formula & method & remark & result \\
\hline
a-Te$_{0.72}$Sb$_{0.28}$ & ML-HSE06 hybrid DFT & a learned potential made the glass & estimated bandgap energy with band tails omitted 1.10 eV \\
amorphous As20S68Te12 & ML-HSE06 hybrid DFT & a learned potential made the glass & estimated bandgap energy with band tails omitted 2.25 eV \\
a-S$_{0.34}$Ge$_{0.23}$Sb$_{0.21}$Ga$_{0.15}$Te$_{0.07}$ & ML-r2SCAN+D3 & a learned potential made the glass & estimated bandgap energy with band tails omitted 1.34 eV \\
amorphous Si38Ta36La26 oxynitride with 40% N & ML-r2SCAN meta-GGA & a learned potential made the glass & estimated band gap E$_{g}$ including band-tail states 2.74 eV \\
a-Se$_{0.46}$As$_{0.24}$Te$_{0.18}$Ge$_{0.12}$ & ML-r2SCAN+D3 & a learned potential made the glass & estimated bandgap energy with band tails omitted 1.46 eV \\
a-As$_{0.41}$S$_{0.21}$Ge$_{0.2}$Te$_{0.18}$ & ML-r2SCAN+D3 & a learned potential made the glass & estimated bandgap energy with band tails omitted 1.29 eV \\
amorphous As40Sb14Ga37Te9 & ML-r2SCAN+D3 & a learned potential made the glass & estimated bandgap energy with band tails omitted 1.38 eV \\
a-Mg$_{0.38}$Si$_{0.29}$Ta$_{0.24}$Ti$_{0.09}$O$_{1.74}$ & ML-r2SCAN meta-GGA & a learned potential made the glass & estimated band gap E$_{g}$ including band-tail states 3.49 eV \\
amorphous Ta60Si36Ti4 oxynitride with 10% N & ML-HSE06 hybrid DFT & a learned potential made the glass & estimated band gap E$_{g}$ including band-tail states 3.96 eV \\
a-Mg$_{0.79}$Sr$_{0.21}$O$_{x}$ & ML-r2SCAN meta-GGA & a learned potential made the glass & estimated band gap E$_{g}$ including band-tail states 3.27 eV \\
a-Te$_{0.69}$Si$_{0.19}$Sb$_{0.12}$ & ML-HSE06 hybrid DFT & a learned potential made the glass & estimated bandgap energy with band tails omitted 1.54 eV \\
amorphous Al68Ca32 oxide & ML-HSE06 hybrid DFT & a learned potential made the glass & estimated band gap E$_{g}$ including band-tail states 5.01 eV \\
amorphous Se66Ta25Al9 oxynitride with 19% N & ML-r2SCAN meta-GGA & a learned potential made the glass & estimated band gap E$_{g}$ including band-tail states 2.47 eV \\
amorphous Ge26As23Si15Se36 & ML-HSE06 hybrid DFT & a learned potential made the glass & estimated bandgap energy with band tails omitted 1.84 eV \\
a-Ge$_{0.49}$S$_{0.31}$As$_{0.11}$Ga$_{0.09}$ & ML-HSE06 hybrid DFT & a learned potential made the glass & estimated bandgap energy with band tails omitted 1.72 eV \\
amorphous aluminum silicon yttrium oxynitride (Al$_{0.45}$Si$_{0.42}$Y$_{0.13}$O$_{1.397}$N$_{0.209}$) & ML-r2SCAN meta-GGA & a learned potential made the glass & estimated band gap E$_{g}$ including band-tail states 3.78 eV \\
a-Si$_{0.84}$Mg$_{0.12}$Y$_{0.04}$O$_{1.86}$ & ML-HSE06 hybrid DFT & a learned potential made the glass & estimated band gap E$_{g}$ including band-tail states 5.83 eV \\
a-Se$_{0.56}$Ge$_{0.24}$Si$_{0.11}$S$_{0.09}$ & ML-r2SCAN+D3 & a learned potential made the glass & estimated bandgap energy with band tails omitted 1.82 eV \\
a-Te$_{0.69}$As$_{0.31}$ & ML-HSE06 hybrid DFT & a learned potential made the glass & estimated bandgap energy with band tails omitted 1.25 eV \\
amorphous lanthanum silicon oxynitride (La$_{0.66}$Si$_{0.34}$O$_{1.409}$N$_{0.174}$) & ML-HSE06 hybrid DFT & a learned potential made the glass & estimated band gap E$_{g}$ including band-tail states 4.54 eV \\
a-Al$_{0.52}$Mg$_{0.23}$Si$_{0.17}$Sc$_{0.08}$O$_{1.47}$ & ML-HSE06 hybrid DFT & a learned potential made the glass & estimated band gap E$_{g}$ including band-tail states 5.27 eV \\
amorphous Sb16Si51S33 & ML-r2SCAN+D3 & a learned potential made the glass & estimated bandgap energy with band tails omitted 1.58 eV \\
a-As$_{0.35}$Se$_{0.27}$S$_{0.21}$Ge$_{0.17}$ & ML-r2SCAN+D3 & a learned potential made the glass & estimated bandgap energy with band tails omitted 1.69 eV \\
amorphous aluminum silicon tantalum oxynitride (Al$_{0.52}$Si$_{0.34}$Ta$_{0.14}$O$_{0.982}$N$_{0.552}$) & ML-HSE06 hybrid DFT & a learned potential made the glass & estimated band gap E$_{g}$ including band-tail states 3.78 eV \\